Approximate values from a learned model for known or invented materials

Fe5Ni2Pd5RuRh5O21 (space group P-1) by ML-r²SCAN+U → shear modulus 59 GPa
glassy 22.7Bi₂O₃·39.3TeO₂·38ZrO₂ by ML-r²SCAN+rVV10 (remark: a learned potential made the glass) → Young's modulus 56 GPa
Sr₆Hg₄F₂₅ (space group Ibam) by ML-HSE → predicted band gap 0.30 eV
Sn₉Si (space group R3m), temperature: 300 by ML-r²SCAN → mean lattice thermal conductivity with one isotope of each element at 300 K by the Boltzmann equation in r2SCAN 17.3 W/(m K)
Be₁₁CrO₁₂ (space group P4₂/mmc) by ML-HSE → predicted band gap 3.68 eV
Ca₃Al₃SbSi₂O₁₄ (space group P321), Znᵢ defect by an ML model of the study of a defect (r²SCAN, against HSE06's band edges) (remark: further charges may be stable) → defect's formation energy in mid-gap, under the growth that favours it 2.43 eV
SrNdAl3O7 (space group Pm) by ML-r²SCAN → hole mass 4.4 m_e
Pb₂NpTeO₈ (space group P2₁/c) by ML-r²SCAN → electron effective mass 10.2 electron masses
CaCo₂ (space group I4₁/amd), (101) facet by ML-r²SCAN → surface energy 1.09 J/m²
In0.0625Al0.375Ga0.5625As/AlAs0.3125P0.6875 on Al0.0625Ga0.9375As(001) by ML-HSE06+SOC (remark: this method failed a lab check) → electron barrier from the first layer into the second -0.48 eV
cubic potassium bromide (100) grown on orthorhombic bismuth indate (010) by ML-r²SCAN+rVV10 with HSE06 band edges → valence offset (film less substrate) -0.71 eV
VNi₃ on an AlGaN₂ (0001) substrate by ML-r²SCAN → interface energy 2.01 J/m²
Sr2Au4Zn3Bi (space group P-4m2) by ML-r²SCAN → predicted band gap 0.00 eV
Nb₂(SiO₄)₃ (space group C2/c), Vac_Si× defect, Si-rich by ML-r²SCAN → formation energy 12.60 eV
Zn₂CuAg₃Pd₄ (space group P4/n) by ML-r²SCAN → predicted band gap 0.00 eV
Sr5ZrTi4O15 (space group P4/mmm) by ML-r²SCAN → electron effective mass 0.68 electron masses